crystal & symmetry & system & functional & remark & result \\
\hline
In$_{0.125}$Ga$_{0.875}$P$_{0.75}$Sb$_{0.25}$/In$_{x}$Ga$_{1-x}$Sb (x = 0.0625) heterojunction, (001) orientation, at the in-plane lattice constant of In$_{0.75}$Ga$_{0.25}$As & - & - & ML-HSE06 + spin-orbit coupling & this method failed a lab check & E$_{v}$(first layer) - E$_{v}$(second layer) -0.47 eV \\
NaLa$_{2}$AgS$_{4}$ & R3m & - & ML-r2SCAN+rVV10 & - & modulus of elasticity in shear 17.8 GPa \\
Al(111) in contact with Mg-terminated KMgF$_{3}$(001) & - & - & ML-r2SCAN+rVV10 with HSE06 band edges & - & electron barrier height 3.66 eV \\
P2/c ScTaO$_{4}$(010)/C2/m ZnV$_{2}$O$_{6}$(10$\bar{1}$) heterojunction & - & - & ML-r2SCAN+rVV10 with HSE06 band edges & - & E$_{v}$(film) - E$_{v}$(substrate) -0.04 eV \\
Y$_{5}$Mg$_{3}$Cr$_{5}$Pb$_{2}$S$_{20}$ & P2 & - & ML-r²SCAN & - & high-frequency dielectric constant 8.3 \\
NdNiGe & Pnma & paired Ni-on-Nd and Nd-on-Ni antisites, charge: 0 & ML-r²SCAN & - & site-exchange energy for two neighboring atoms 3.41 eV \\
Zr5Si3 on InP(110) & - & - & ML-r2SCAN with HSE06 band edges & this method failed a lab check & electron barrier height 0.32 eV \\
SrIrPtGa$_{2}$ & P4/nmm & - & ML-r²SCAN & - & bulk modulus B$_{0}$ 117 GPa \\
Fe$_{3}$Pt$_{2}$Al$_{6}$ & P$\bar{1}$ & - & ML-r²SCAN & - & formation energy per atom -0.53 eV per atom \\
MgPt$_{2}$Cr & P4/nmm & - & ML-PBEsol & - & predicted band gap 0.00 eV \\
Sn & Fd-3m & dilute Si solute & ML-r²SCAN & - & heat of solution ΔH$_{sol}$ from the pure element 0.75 eV \\
a-Si$_{0.29}$Sb$_{0.22}$S$_{0.49}$ & - & - & ML-r2SCAN+D3 & a learned potential made the glass & form. energy -0.40 eV per atom \\
Sr & R-3m & dilute Ni solute & ML-r2SCAN+rVV10 & - & heat of solution ΔH$_{sol}$ from the pure element 1.06 eV \\
I4/mmm SrGa4(101) on R-3c GaF3(0001) & - & - & ML-r2SCAN+rVV10 with HSE06 band edges & this method failed a lab check & electron barrier height 1.05 eV \\
Ti$_{17}$CO$_{6}$Cl$_{10}$ & C2/m & - & ML-PBEsol & - & bulk modulus B$_{0}$ 51.1 GPa \\
a-Bi$_{0.58}$Te$_{0.42}$O$_{1.71}$ & - & - & ML-r²SCAN & a learned potential made the glass & static k value 26.5 \\
SrIr5In & I-4m2 & - & ML-r²SCAN & - & bulk modulus B$_{0}$ 190 GPa \\
F$\bar{4}$3m CdTe(110) covered by Immm CsS(011) & - & - & ML-r2SCAN+rVV10 & this method failed a lab check & ideal work of separation (W$_{sep}$) 0.25 J m-2 \\
BaCaSi & Pm & - & ML-r²SCAN & - & modulus of elasticity in shear 18.6 GPa \\
Pnma LaYO$_{3}$(110)/I4$_{1}$/amd TiO$_{2}$(112) heterojunction & - & - & ML-r2SCAN+rVV10 with HSE06 band edges & - & E$_{v}$(film) - E$_{v}$(substrate) 0.63 eV \\
MgAl$_{2}$SiAs$_{4}$ & I$\bar{4}$2m & paired Al-on-As and As-on-Al antisites, charge: 0 & ML-r²SCAN & - & site-exchange energy for two neighboring atoms 3.49 eV \\
Ta$_{9}$Mn$_{6}$Nb$_{5}$C$_{20}$ & P$\bar{1}$ & (012) surface plane & ML-r²SCAN & - & work function 3.86 eV \\
ScGa/InAlP$_{2}$(001) interface & - & - & ML-r2SCAN with HSE06 band edges & this method failed a lab check & electron barrier height 0.85 eV \\
Ba$_{2}$Sn$_{2}$Ir$_{2}$S$_{3}$O$_{6}$ & I4/mcm & gadolinium replacing barium, at the chemical potential limit most favorable to the defect & ML-r2SCAN with HSE06 band edges & further charges may be stable & ΔH$_{f}$ (E$_{F}$ = E$_{VBM}$ + E$_{g}$/2) 1.68 eV \\